These calculated values have been blurred a little, so none is exact.

For S in place of Ge or Si at the interface of Si0.5Ge0.5 on Si(110) (1.19×10¹⁴ per cm²) (remark: the alloy is an ordered stand-in), we find the approximate HSE06 segregation energy (from the interior of Si) to be -0.1 eV.
[approximate HSE06] The segregation energy (from the interior of AlAs) for Cd in place of Al or Ga at the interface of AlAs on GaAs(001) (1.56×10¹⁴ per cm²) is -0.07 eV.
Within approximate r2SCAN+rVV10 with HSE06 band edges, the electron barrier for the Cmcm Nb2B3(010)/Pnma SrZnO2(101) interface (remark: this method failed a lab check: a barrier's change between two metals on one substrate) comes to about 0.00 eV.
Method: approximate r2SCAN (Ansatz, on a learned potential's structure, mesh ang: 32); property: segregation energy per defect; structure: a Σ = 13 (510) CSL boundary in copper (second configuration) whose tight site is occupied by a substitutional carbon impurity; value: about -1.1 eV.
Estimated energy relative to the main interface site (in place of In, in the seventh atomic layer of InP) for Be_Ga or Be_In at the In0.5Ga0.5As/InP(001) interface (areal density 1.43 × 10¹⁴ cm⁻²) (approximate r²SCAN): 0.25 eV.
In the case of β-Al0.75Ga1.25O3/β-Al0.25In0.5Ga1.25O3 on β-Ga2O3(010), the electron barrier from the first layer into the second from approximate dielectric-dependent hybrid + SOC is -1.2 eV.
Checked the approximate HSE06 binding energy (positive if they attract) (between neutral defects) for an In atom occupying a Zn lattice site complexed with a vacant Se site (In_{Zn}–Va_{Se}) in zinc-blende ZnSe (F-43m, #216) and got 0.80 eV.
Note on a P atom occupying a Si lattice site complexed with a P atom occupying a Si lattice site (P_{Si}–P_{Si}) in sinoite (Si2N2O): metastable transition level above valence band (+1/0) with approximate HSE06 is 2.73 eV.
